Estimates from a network trained on simulations for known or invented materials (not simulated directly).

When amorphous As74Ti26 oxide is calculated with an ML model of a learned potential, the mass density (ρ) is 3.7 g/cm^3. When non-crystalline Ge<sub>15</sub>S<sub>44</sub>Si<sub>23</sub>Te<sub>18</sub> is calculated with an ML model of a learned potential, the mass density (ρ) is 2.8 g/cm^3. We ran an ML model of a learned potential on non-crystalline Al<sub>0.6</sub>Si<sub>0.28</sub>Ti<sub>0.12</sub>O<sub>1.7</sub> and found that its mass density (ρ) is 2.8 g/cm^3. We ran an ML model of a learned potential on amorphous Ga63Al37 oxynitride with 10% N and found that its mass density (ρ) is 3.9 g/cm^3. When non-crystalline As<sub>54</sub>Si<sub>15</sub>Te<sub>31</sub> is calculated with an ML model of a learned potential, the mass density (ρ) is 4.6 g/cm^3. When non-crystalline As<sub>36</sub>S<sub>46</sub>Te<sub>18</sub> is calculated with an ML model of a learned potential, the mass density (ρ) is 3.7 g/cm^3. When non-crystalline Si<sub>0.85</sub>Ti<sub>0.15</sub>O<sub>x</sub>N<sub>y</sub> (N/(N+O) = 0.26) is calculated with an ML model of a learned potential, the mass density (ρ) is 2.6 g/cm^3. When amorphous Si46La38Y11Sc5 oxide is calculated with an ML model of a learned potential, the mass density (ρ) is 4.4 g/cm^3. We ran an ML model of a learned potential on non-crystalline Si<sub>0.49</sub>Al<sub>0.37</sub>Sc<sub>0.14</sub>O<sub>1.745</sub> and found that its mass density (ρ) is 2.6 g/cm^3. When non-crystalline As<sub>63</sub>Se<sub>3</sub>Te<sub>34</sub> is calculated with an ML model of a learned potential, the mass density (ρ) is 5.1 g/cm^3. When non-crystalline Ga<sub>20</sub>Ge<sub>8</sub>Sb<sub>16</sub>Se<sub>8</sub>Te<sub>48</sub> is calculated with an ML model of a learned potential, the mass density (ρ) is 5.4 g/cm^3. When amorphous Si35Al34Mg31 oxide is calculated with an ML model of a learned potential, the mass density (ρ) is 2.6 g/cm^3. We ran an ML model of a learned potential on amorphous As68Y17Al15 oxide and found that its mass density (ρ) is 3.8 g/cm^3. We ran an ML model of a learned potential on non-crystalline Si<sub>0.71</sub>Ti<sub>0.29</sub>O<sub>2</sub> and found that its mass density (ρ) is 2.5 g/cm^3. When non-crystalline As<sub>4</sub>Ga<sub>10</sub>Ge<sub>55</sub>Se<sub>31</sub> is calculated with an ML model of a learned potential, the mass density (ρ) is 4.8 g/cm^3. We ran an ML model of a learned potential on amorphous As80Y17Sr3 oxide and found that its mass density (ρ) is 3.9 g/cm^3. We ran an ML model of a learned potential on non-crystalline Ge<sub>0.4</sub>Zn<sub>0.33</sub>Y<sub>0.27</sub>O<sub>1.535</sub> and found that its mass density (ρ) is 4.4 g/cm^3. When non-crystalline As<sub>41</sub>Si<sub>5</sub>Te<sub>54</sub> is calculated with an ML model of a learned potential, the mass density (ρ) is 5.2 g/cm^3. When non-crystalline Ge<sub>6</sub>S<sub>72</sub>Si<sub>12</sub>Te<sub>10</sub> is calculated with an ML model of a learned potential, the mass density (ρ) is 2.4 g/cm^3. We ran an ML model of a learned potential on amorphous Y50S50 oxide and found that its mass density (ρ) is 4.0 g/cm^3. We ran an ML model of a learned potential on non-crystalline Si<sub>0.62</sub>Al<sub>0.21</sub>Sr<sub>0.17</sub>O<sub>x</sub>N<sub>y</sub> (N/(N+O) = 0.09) and found that its mass density (ρ) is 2.8 g/cm^3. We ran an ML model of a learned potential on amorphous Si57Y30La13 oxynitride with 12% N and found that its mass density (ρ) is 3.9 g/cm^3. We ran an ML model of a learned potential on non-crystalline S<sub>78</sub>Si<sub>22</sub> and found that its mass density (ρ) is 1.8 g/cm^3. We ran an ML model of a learned potential on a-Si0.47Y0.42Ti0.11Ox and found that its mass density (ρ) is 3.7 g/cm^3.